Values estimated by a neural network for real and hypothetical materials (not simulated directly)

YSiBO$_5$ (P6$_3$/mmc)
functional: ML-r2SCAN meta-GGA
bulk modulus: 174 GPa

YW$_4$Mn$_5$ (P4/mmm)
functional: ML-r2SCAN meta-GGA
bulk modulus: 146 GPa

FeTmN2 (P2/c)
functional: ML-r2SCAN meta-GGA
bulk modulus: 168 GPa

NiCu$_5$Zn$_2$ (P422)
functional: ML-r2SCAN meta-GGA
bulk modulus: 158 GPa

Ba$_2$Mg$_3$Pd$_2$ (C2/m)
functional: ML-r2SCAN meta-GGA
bulk modulus: 34.9 GPa

Lu$_2$PoCl$_2$ (I4/mmm)
functional: ML-r2SCAN meta-GGA
bulk modulus: 41.4 GPa

Sr$_2$BiSb$_2$ (Immm)
functional: ML-r2SCAN+rVV10
bulk modulus: 40.9 GPa

K$_3$Cu$_2$NiF$_9$ (Cmcm)
functional: ML-r2SCAN meta-GGA
bulk modulus: 66 GPa

Mg2Ni2InSb (P4mm)
functional: ML-r2SCAN meta-GGA
bulk modulus: 80 GPa

Ca$_3$SbS$_6$ (R$\bar{3}$)
functional: ML-r2SCAN meta-GGA
bulk modulus: 48.0 GPa

Nb$_{15}$In$_2$Ga (Pbcn)
functional: ML-r2SCAN meta-GGA
bulk modulus: 166 GPa

Na3SnSi3O9F (C2/m)
functional: ML-r2SCAN meta-GGA
bulk modulus: 73 GPa

Ce$_5$Ti$_2$CoIr$_5$ (C2/m)
functional: ML-r2SCAN meta-GGA
bulk modulus: 111 GPa

Y$_3$Rh$_7$Cu$_2$ (P$\bar{6}$)
functional: ML-r2SCAN meta-GGA
bulk modulus: 160 GPa

Ca$_5$YMg$_4$ (P4/mmm)
functional: ML-r2SCAN meta-GGA
bulk modulus: 25.9 GPa

NSbO$_5$ (Cm)
functional: ML-r2SCAN+U
bulk modulus: 35.1 GPa

ZrNbBi$_4$ (C2/m)
functional: ML-r2SCAN meta-GGA
bulk modulus: 65 GPa

CsPNO$_3$ (R$\bar{3}$m)
functional: ML-r2SCAN meta-GGA
bulk modulus: 25.8 GPa

Rb$_7$Te$_4$ (P2$_1$2$_1$2)
functional: ML-r2SCAN meta-GGA
bulk modulus: 12.7 GPa

LiInSnSe$_4$ (I$\bar{4}$2d)
functional: ML-r2SCAN+rVV10
bulk modulus: 27.3 GPa

ScHfAsP (P6$_3$/mmc)
functional: ML-r2SCAN+rVV10
bulk modulus: 121 GPa

Hf$_5$AsB$_2$ (I4/mcm)
functional: ML-r2SCAN meta-GGA
bulk modulus: 153 GPa

TbNiC$_4$ (Pbam)
functional: ML-r2SCAN meta-GGA
bulk modulus: 176 GPa

Cu$_3$AgAl$_3$Si (R3)
functional: ML-r2SCAN meta-GGA
bulk modulus: 123 GPa

In$_3$SbSe$_2$ (Immm)
functional: ML-r2SCAN+rVV10
bulk modulus: 59 GPa

TaMoZn$_4$ (F$\bar{4}$3m)
functional: ML-r2SCAN meta-GGA
bulk modulus: 176 GPa

ordered Sr$_{0.5}$Ba$_{3.5}$Ru$_3$O$_7$ (R$\bar{3}$)
functional: ML-r2SCAN+U
bulk modulus: 103 GPa

LaInBiSb (P2$_1$/m)
functional: ML-r2SCAN+rVV10
bulk modulus: 55 GPa

Rb$_2$Na$_4$Cd$_3$Sn$_3$O$_{12}$ (I$\bar{4}$)
functional: ML-r2SCAN meta-GGA
bulk modulus: 51.6 GPa

SrHfV2O8 (I-4)
functional: ML-r2SCAN meta-GGA
bulk modulus: 146 GPa

LuH$_2$Br (R$\bar{3}$m)
functional: ML-r2SCAN+U+rVV10
bulk modulus: 39.6 GPa

SrBi$_2$TiO$_6$ (C2)
functional: ML-r2SCAN+U
bulk modulus: 51.3 GPa